Surrogate-model predictions

- AlN, Ga–Zr complex (GaN–ZrAl): ML-HSE (remark: shallow levels aren't counted) ε(0/+) − Ev 2.86 eV
- theta-Al2O3, F–P complex (FO–PO): estimated HSE (remark: shallow levels aren't counted) ε(0/+) − Ev 2.43 eV
- anatase (TiO2), Ge–Y complex (GeTi–YTi): ML-estimated HSE (remark: shallow levels aren't counted) ε(-/0) − Ev 1.04 eV
- 4H-SiC in P63mc, B on Si's site next to Mg on Si's site: ML-predicted HSE (remark: shallow levels aren't counted) ε(0/+) − Ev 0.13 eV
- monoclinic HfO2 in P21/c, Mn on Hf's site next to Si on Hf's site: ML-predicted HSE (remark: shallow levels aren't counted) ε(-/0) − Ev 1.84 eV
- α-CaF2, Zn–Cu complex (Zn_{Ca}–Cu_{i}): ML-predicted HSE (remark: shallow levels aren't counted) ε(3-/-) − Ev 9.02 eV
- romarchite (SnO), Mg–N complex (Mg_{Sn}–N_{i}): ML-estimated HSE (remark: shallow levels aren't counted) ε(-/+) − Ev 0.22 eV
- hexagonal La2O3, interstitial vanadium diffusion, triply positive: surrogate r²SCAN migration barrier 1.55 eV
- zincblende Si0.5Ge0.5 in F-43m, no. 216, C–W complex (CSi–WSi), ordered alloy: ML-estimated HSE pair binding energy (p-type limit, EF = Ev, positive if bound) 0.03 eV
- GaSb, F_{i} diffusion, singly negative: surrogate r²SCAN migration barrier 0.91 eV
- beta-Ga2O3 in C2/m, In on Ga's site next to interstitial Mn: ML-HSE (remark: shallow levels aren't counted) ε(2+/3+) − Ev 1.3 eV
- ZnO, vacancy-mediated La diffusion on the Zn sublattice, singly negative: ML-predicted HSE migration barrier 1.64 eV
- GaN, Al–Cr complex (Al_{Ga}–Cr_{i}): surrogate HSE (remark: shallow levels aren't counted) ε(2+/3+) − Ev 0.58 eV
- GaAs, In–W complex (InGa–WGa): ML-predicted HSE pair binding energy (neutral defects, positive if bound) 0.05 eV
- rhombohedral LaAlO3, vacancy–vacancy complex (VAl–VLa): ML-predicted HSE pair binding energy (Va_{Al}^{+} + Va_{La}^{2-} ⇌ (Va_{Al}-Va_{La})^{-}, positive if bound) 1.29 eV
- tetragonal SrTiO3, N_{i} diffusion, triply negative: ML-predicted HSE migration barrier 1.62 eV
- zircon-type HfSiO4, Al–Cu complex (AlSi–CuHf): ML-estimated HSE pair binding energy (Al_{Si}^{-} + Cu_{Hf}^{2-} ⇌ (Al_{Si}-Cu_{Hf})^{3-}, positive if bound) -0.29 eV
- zinc-blende InP in F-43m, As on In's site next to B on In's site: estimated HSE (remark: shallow levels aren't counted) ε(+/2+) − Ev 0.58 eV
- rutile GeO2 in P4_2/mnm, no. 136, Li–Ni complex (Li_{Ge}–Ni_{i}): surrogate HSE pair binding energy (n-type limit, EF = Ec, positive if bound) 1.77 eV
- AlAs, C–F complex (C_{i}–F_{i}): surrogate HSE pair binding energy (C_{i}^{0} + F_{i}^{-} ⇌ (C_{i}-F_{i})^{-}, positive if bound) 0.75 eV
- α-quartz SiO2, Be–Ge complex (BeSi–GeSi): estimated HSE (remark: shallow levels aren't counted) ε(-/0) − Ev 2.15 eV
- c-BN, Ca–Si complex (CaB–SiB): ML-HSE pair binding energy (Ca_{B}^{-} + Si_{B}^{+} ⇌ (Ca_{B}-Si_{B})^{0}, positive if bound) 0.69 eV
- cubic diamond (C), S–N complex (S_{C}–N_{i}): surrogate HSE pair binding energy (S_{C}^{+} + N_{i}^{-} ⇌ (S_{C}-N_{i})^{0}, positive if bound) 3.22 eV
- β-Si3N4, Cr–Na complex (Cr_{i}–Na_{i}): ML-predicted HSE pair binding energy (Cr_{i}^{2+} + Na_{i}^{+} ⇌ (Cr_{i}-Na_{i})^{3+}, positive if bound) -0.99 eV
- HfZrO4 in Pc, interstitial Hf next to interstitial N, an ordered alloy: ML-estimated HSE pair binding energy (EF = Ev + Eg/2, positive if bound) 1.68 eV
- diamond-cubic Ge in Fd-3m, Zn on Ge's site next to a vacancy of Ge: surrogate HSE pair binding energy (Zn_{Ge}^{2-} + Va_{Ge}^{-} ⇌ (Zn_{Ge}-Va_{Ge})^{3-}, positive if bound) 0.52 eV
- monoclinic ZrO2 in P21/c, Be on Zr's site next to Zn on Zr's site: ML-predicted HSE pair binding energy (Be_{Zr}^{+} + Zn_{Zr}^{0} ⇌ (Be_{Zr}-Zn_{Zr})^{+}, positive if bound) 1.3 eV
- 2H-WSe2 in P63/mmc, Li on W's site next to interstitial Cl: ML-predicted HSE pair binding energy (Li_{W}^{0} + Cl_{i}^{+} ⇌ (Li_{W}-Cl_{i})^{+}, positive if bound) 1.48 eV
- Si, Ag–vacancy complex (AgSi–VSi): surrogate HSE pair binding energy (neutral defects, positive if bound) 3.02 eV
- Si2N2O in Cmc21, Se on O's site next to a vacancy of N: surrogate HSE (remark: shallow levels aren't counted) ε(0/+) − Ev 2.96 eV
- ZnSe, Y–Y complex (YZn–YZn): ML-predicted HSE (remark: shallow levels aren't counted) Ec − ε(+/2+) 0.12 eV
- rutile SnO2, Si–Ta complex (SiO–TaSn): estimated HSE pair binding energy (p-type limit, EF = Ev, positive if bound) -1.45 eV